Surrogate-model predictions

Formula  Space group  Case  Theory  Result
monoclinic hafnium oxide  -  substitutional niobium impurity at the hafnium site complexed with the copper interstitial  ML-DFT-HSE06  binding energy (positive if they attract) (Nb_Hf(0) + Cu_i(+1) → Nb_Hf–Cu_i(+1)) 0.32 eV
diamond (carbon)  -  substitutional platinum atom complexed with the oxygen interstitial  surrogate DFT-HSE06  binding energy (positive if they attract) (between neutral defects) 2.52 eV
HfZrO4  Pc  Li on Hf's site next to Y on Hf's site, an ordered alloy  ML-DFT-HSE06  binding energy (positive if they attract) (Li_Hf(0) + Y_Hf(-1) → Li_Hf–Y_Hf(-1)) 0.61 eV
baddeleyite (zirconia)  -  substitutional carbon impurity at the oxygen site complexed with the cobalt interstitial  surrogate DFT-HSE06  binding energy (positive if they attract) (C_O(+3) + Co_i(+2) → C_O–Co_i(+5)) -0.14 eV